In0.375Ga0.625As0.875Sb0.125/In0.6875Al0.3125As0.5Sb0.5, coherently strained to (001)-oriented InAs | ML-HSE06+SOC (remark: this method failed a lab check) | hole barrier from the first layer into the second 0.0 eV
ZnMgTe (Zn content 75%)/InAlSb (In content 18.75%), coherently strained to (001)-oriented Hg0.125Mg0.875Se | ML-HSE06+SOC (remark: this method failed a lab check) | hole barrier from the first layer into the second -0.7 eV
InAlAs (In content 50%)/InAlAs (In content 62.5%), coherently strained to (001)-oriented In0.375Al0.625As | ML-HSE06+SOC (remark: this method failed a lab check) | hole barrier from the first layer into the second -0.1 eV
In0.25Al0.1875Ga0.5625As/Al0.375Ga0.625As0.3125Sb0.6875 on In0.3125Ga0.6875As(001) | ML-HSE06+SOC (remark: this method failed a lab check) | hole barrier from the first layer into the second -0.6 eV
Hg0.4375Zn0.5625S0.5Te0.5/Al0.4375Ga0.5625P0.5625Sb0.4375, coherently strained to (001)-oriented AlP | ML-HSE06+SOC (remark: this method failed a lab check) | hole barrier from the first layer into the second -0.3 eV
In0.5625Al0.25Ga0.1875As/GaAs on InP(001) | ML-HSE06+SOC (remark: this method failed a lab check) | hole barrier from the first layer into the second -0.3 eV
SiGe (Ge content 93.75%)/SiGe (Ge content 90.625%), coherently strained to (110)-oriented Ge | ML-HSE06+SOC (remark: this method failed a lab check) | hole barrier from the first layer into the second 0.0 eV
Al0.875Ga0.125P0.125Sb0.875/In0.3125Ga0.6875As0.1875Sb0.8125, coherently strained to (001)-oriented Al0.5625Ga0.4375Sb | ML-HSE06+SOC (remark: this method failed a lab check) | hole barrier from the first layer into the second -0.4 eV
HgZnSe (Hg content 18.75%)/SiGe (Ge content 87.5%), coherently strained to (110)-oriented Ge | ML-HSE06+SOC (remark: this method failed a lab check) | hole barrier from the first layer into the second -1.1 eV
InGaSb (In content 43.75%)/InAlSb (In content 12.5%), coherently strained to (001)-oriented GaSb | ML-HSE06+SOC (remark: this method failed a lab check) | hole barrier from the first layer into the second 0.5 eV
In0.0625Ga0.9375As/GaAs on In0.3125Ga0.6875As0.9375P0.0625(001) | ML-HSE06+SOC (remark: this method failed a lab check) | hole barrier from the first layer into the second 0.0 eV
In0.125Ga0.875As0.5Sb0.5/Cd0.125Mg0.875S0.25Te0.75, coherently strained to (001)-oriented InAs | ML-HSE06+SOC (remark: this method failed a lab check) | hole barrier from the first layer into the second 1.2 eV